Output of a DFT surrogate for known or invented materials (not calculations):

ML-r2SCAN meta-GGA gives Sr2AgZn4Sn3 intermetallic in No. 115 an ε″ (interband, 1.5 eV) of 17.2.

ML-r2SCAN meta-GGA gives YZr4Co5 intermetallic in No. 123 an ε″ (interband, 1.5 eV) of 15.2.

ML-r2SCAN meta-GGA gives La2CoGa2 intermetallic in No. 2 an ε″ (interband, 1.5 eV) of 25.2.

ML-r2SCAN meta-GGA gives Hf10Mn2Ga3Fe3Ge2 in No. 187 an ε″ (interband, 1.5 eV) of 27.5.

ML-r2SCAN meta-GGA gives Lu5In3 in P63/mcm an ε″ (interband, 1.5 eV) of 23.6.

ML-r2SCAN meta-GGA predicts that Ba2Nb6Pt3 intermetallic in No. 189 has an ε″ (interband, 1.5 eV) of 27.5.

ML-r2SCAN meta-GGA gives Cu2ZnSi2 (copper zinc silicide) in No. 164 an ε″ (interband, 1.5 eV) of 25.2.

ML-r2SCAN meta-GGA gives Sr2In4Ga3Sc intermetallic in No. 115 an ε″ (interband, 1.5 eV) of 27.2.

ML-r2SCAN meta-GGA predicts that LaCo2GeMn in I4mm has an ε″ (interband, 1.5 eV) of 23.2.

ML-r2SCAN meta-GGA predicts that TiCrRhGa intermetallic in No. 216 has an ε″ (interband, 1.5 eV) of 19.9.

ML-r2SCAN meta-GGA gives Al3Zn2Ga3PtAu in No. 12 an ε″ (interband, 1.5 eV) of 23.0.

ML-r2SCAN meta-GGA gives Sn2Pd2Si3 in Cmcm an ε″ (interband, 1.5 eV) of 35.2.

ML-r2SCAN meta-GGA predicts that Hf2Pd2Au2TaAl in No. 115 has an ε″ (interband, 1.5 eV) of 20.4.

ML-r2SCAN meta-GGA predicts that Ca3MgAl3Ge2 (calcium magnesium aluminum germanide) in No. 189 has an ε″ (interband, 1.5 eV) of 32.1.

ML-r2SCAN meta-GGA gives As5SrAl3 in No. 193 an ε″ (interband, 1.5 eV) of 5.09.

ML-r2SCAN meta-GGA gives Sr2Ti24Nb18Al3In2 in Fm-3m an ε″ (interband, 1.5 eV) of 27.7.

ML-r2SCAN meta-GGA predicts that ThFeAl4 intermetallic in No. 63 has an ε″ (interband, 1.5 eV) of 32.4.

ML-r2SCAN meta-GGA predicts that V2Al3 intermetallic in No. 83 has an ε″ (interband, 1.5 eV) of 23.3.

ML-r2SCAN meta-GGA predicts that Lu5Ga3 intermetallic in No. 193 has an ε″ (interband, 1.5 eV) of 23.6.

ML-r2SCAN meta-GGA predicts that Y2B4Rh9C2 in No. 160 has an ε″ (interband, 1.5 eV) of 26.9.

ML-r2SCAN meta-GGA gives Sc2MnN in P63/mmc an ε″ (interband, 1.5 eV) of 14.9.

ML-r2SCAN meta-GGA gives NbScRu2 in Ima2 an ε″ (interband, 1.5 eV) of 30.0.

ML-r2SCAN meta-GGA predicts that ordered In0.5Al0.5Zn in No. 147 has an ε″ (interband, 1.5 eV) of 49.5.

ML-r2SCAN meta-GGA predicts that Ba2YMg3Sn4 in R3m has an ε″ (interband, 1.5 eV) of 12.4.